Estimates, from a fitted model

For each compound: ML-estimated highest optical phonon frequency [cm-1]; ML-estimated Young's modulus [GPa]; ML-estimated modulus of compression [GPa]; ML-estimated shear modulus [GPa]
zirconium iron cobalt silicide (ZrFeCoSi$_{2}$) is 453 270 168 100
MnSbTe3 (R-3) is 189 40 29.5 16
BaMnO$_{5}$Y$_{2}$ is 708 160 123 64
Lu$_{0.95}$Er$_{0.05}$H$_{1.96}$N$_{0.02}$ is 1254 140 85 55
CdNaCO$_{3}$F is 1529 63 66 24
lanthanum bismuth selenide (La$_{10}$Bi$_{8}$Se$_{27}$) is 180 65 55 25
rhombohedral CrGeS$_{3}$ (R$\bar{3}$) is 438 62 41.1 25
sodium carbide (NaC$_{8}$) is 1589 180 99 75
CuCe0.9Y0.1O2.925 is 610 170 159 67
lithium neodymium titanium oxide (Li$_{2}$Nd$_{2}$Ti$_{3}$O$_{10}$) is 861 190 136 75
Sr3NbSbSe4 is 268 55 38.5 22
RbAlH4 is 1845 15 10.1 6.3
YbH$_{2}$CClO$_{3}$ is 2697 65 43.1 25
Sb$_{2}$Al$_{4}$O$_{9}$ is 936 160 102 62
NaAuC2N2 is 2203 26 18.1 10
P4Cl2O5 is 1089 19 10.1 7.7
dysprosium rhenium copper germanide (Dy$_{0.8}$Re$_{0.2}$CuGe) is 263 160 112 62
Sn(Ni3O4)2 is 614 210 183 80
Eu2CoWO6 is 751 160 146 61
Mg$_{2}$SrP$_{2}$H$_{4}$O$_{10}$ is 2681 110 73 46
Hg₂PtCl₆ is 358 21 19.4 8.0
cubic B$_{0.25}$In$_{0.75}$P (F$\bar{4}$3m) is 611 100 84 42
calcium zinc tin sulfide (CaZn$_{2}$SnS$_{4}$) is 332 70 51 27
LiSeO$_{3}$F is 960 28 19.6 12